Within ML-r²SCAN+rVV10, amorphous Si61K28Y11 oxynitride with 59% N (remark: a learned potential made the glass) is found to have a density of 3.13 g/cm³.

Cu2NiGeO5 (C2/m) was studied in ML-r²SCAN+U, where its hole mass equals 3.8 m_e.

Rh alloyed with Na (T = 600 K) was studied in ML-r2SCAN meta-GGA, where its free energy of segregation to grain boundaries equals -0.75 eV.

Mg2Sc5AsS11 (100) (P21/c) was studied in ML-r²SCAN+rVV10, where its ionization energy equals 5.96 eV.

A dilute Mg solute in C (P63/mmc) was studied in ML-r²SCAN+rVV10, where its heat of solution from its element equals 6.45 eV.

Within ML-r²SCAN+rVV10, amorphous Si0.87Ca0.13O1.225N0.43 (remark: a learned potential made the glass) is found to have a density of 2.59 g/cm³.

Within ML-r²SCAN+rVV10, V3S(110)/K2Se(110) (remark: this method failed a lab check) is found to have a work of separation of 0.85 J/m².

Within ML-r2SCAN meta-GGA, Zr6AlGa2Ni6Sb3 (Cc) (temperature: 300) is found to have a mean lattice thermal conductivity with one isotope of each element at 300 K by the Boltzmann equation in r2SCAN of 8.0 W/(m K).

NbIr3 (10-10) (P63/mmc) was studied in ML-r²SCAN+rVV10, where its surface energy equals 3.40 J/m2.

Within ML-HSE06 + spin-orbit coupling, the interface of Zn0.375Cd0.625Se with In0.3125Al0.6875As0.875Sb0.125, (001) orientation, at the in-plane lattice constant of GaSb (remark: this method failed a lab check) is found to have a hole barrier from the first layer into the second of -0.74 eV.

GeIr3 (Pm-3m) was studied in ML-r2SCAN meta-GGA, where its phonon-limited resistivity at 300 K equals 26.4 μΩ cm.

NaSCN (P21/c) was studied in ML-HSE06 hybrid DFT, where its estimated band gap equals 5.18 eV.

EuMg2SbAs (P3m1) was studied in ML-r²SCAN+rVV10, where its mean electron mass equals 0.41 m_e.

Na3ScP (P4/nmm) was studied in ML-DFT (PBEsol), where its phonon-limited resistivity at 300 K equals 11.7 μΩ cm.

Sr9Ho2Ge3S16 (P-62m) was studied in ML-r2SCAN meta-GGA (remark: 4f levels left out), where its estimated band gap equals 1.17 eV.

amorphous Si58Sr42 oxide was studied in ML-r²SCAN+rVV10 (remark: a learned potential made the glass), where its density equals 3.42 g/cm³.

ScCrSeO6 (0001) (P-31c) was studied in ML-r2SCAN meta-GGA, where its ionization energy equals 6.74 eV.

Hf7ScZn5In (Pmm2) was studied in ML-r2SCAN meta-GGA, where its bulk modulus equals 111 GPa.

C15H22N (F-43m) was studied in ML-r²SCAN+rVV10, where its mean electron mass equals 6.6 m_e.

Within ML-r2SCAN meta-GGA, TbRhAl (P-62m) is found to have a bulk modulus of 114 GPa.

Within ML-HSE06 + spin-orbit coupling, the interface of AlAs0.25Sb0.75 with GaP, (110) orientation, at the in-plane lattice constant of AlAs0.25Sb0.75 (remark: this method failed a lab check) is found to have an electron barrier from the first layer into the second of -0.93 eV.

Interstitial H in BaF2 (Fm-3m) was studied in ML-HSE06 hybrid DFT (remark: further charges may be stable), where its transition level above valence band (0/-1) equals 5.99 eV.

A magnesium-for-indium substitution in InSb (P63mc) was studied in an ML model of the study of a defect (r²SCAN+rVV10, against HSE06's band edges) (remark: further charges may be stable), where its defect's formation energy in mid-gap, under the growth that favours it equals 0.34 eV.

amorphous (TiO2)0.76(MgO)0.24 was studied in ML-r²SCAN+rVV10 (remark: a learned potential made the glass), where its formation energy equals -3.26 eV/atom.

Nd2W2O9 (P21/c) was studied in ML-r²SCAN and PBEsol+U, where its static permittivity equals 23.0.

Ag2Au3 (C2/m) was studied in ML-BEEF-vdW, where its energy of formation equals -0.06 eV/atom.

Fe(SCP)2 (C2/m) was studied in ML-r²SCAN+rVV10 (remark: without LO-TO splitting), where its top optical phonon equals 1300 cm-1.

AuAlTe (P213) was studied in ML-r2SCAN meta-GGA, where its energy of formation equals -0.30 eV/atom.

HgGa2Al2Se7 (Pmn21) was studied in ML-r2SCAN meta-GGA, where its bulk modulus equals 32.0 GPa.

Within ML-r²SCAN+rVV10 with HSE06 band edges, a film of FeNi3(110) on SrAgP(10-10) (remark: this method failed a lab check) is found to have an electron barrier of 0.96 eV.

amorphous (CaO)0.7(SiO2)0.3 was studied in ML-r²SCAN with HSE06's shift (remark: a learned potential made the glass; this method failed a lab check), where its estimated Tauc gap equals 5.52 eV.

Pt3Sn(111) on CaF2(110) (fluorite structure) was studied in ML-r²SCAN+rVV10 with HSE06 band edges, where its electron barrier equals 4.92 eV.